However they are worded, all statements below give machine-learned estimates of the named method's results, not calculations or measurements. Some random noise has been added.

Surrogate HSE06 puts the binding energy (positive if they attract) (between neutral defects) for a Ba atom occupying a Hf lattice site neighboring a Pt interstitial in ordered Hf0.5Zr0.5O2 (Pc, ordered alloy phase) at about 5.2 eV.
When the Te_Si substitutional defect at the boundary between Si (001) and a film of NbCo<sub>2</sub>Ga (remark: an idealized interface) is treated with surrogate r2SCAN, the segregation energy per atom (most stable interface position minus a position inside the semiconductor) is -1.76 eV.
The value we adopt for the surrogate HSE06 pair binding energy (isolated defects minus complex) for neutral defects of Sb on Ge's site next to Y on Si's site in zinc-blende SiGe (F-43m, an ordered alloy) is 1.63 eV.
Q: What is the surrogate HSE06 pairing energy (positive = bound) for neutral defects for a complex of the Co interstitial and the B interstitial in zinc-blende CdTe (F-43m)? A: about 3.3 eV.
The predicted work of separation after relaxation for the Sn (100)-on-rhenium diboride-structured ReB<sub>2</sub> (11-20) interface carrying Si at 1.17 monolayer coverage (remark: this method has passed no lab check, and failed one on pairs that react), using surrogate r2SCAN+rVV10, is 0.97 J/m^2.
The E_b (positive = bound) for neutral pair from neutral constituents that surrogate HSE06 assigns to Al on Si's site next to Al on Si's site in diamond cubic Si (Fd-3m) is 0.32 eV.
The segregation energy (dopant energy at the best interface site minus that inside the semiconductor) obtained with surrogate r2SCAN for a single vanadium interstitial in the interfacial region of YTe/SiGe (110) (remark: an idealized interface) is -1.3 eV.
[surrogate HSE06] The binding energy of the added interstitial for the defect in Si-I made by adding a single Cr interstitial to a complex of one vacancy and three Ge on adjoining lattice sites (remark: all defects neutral) is about 2.9 eV.
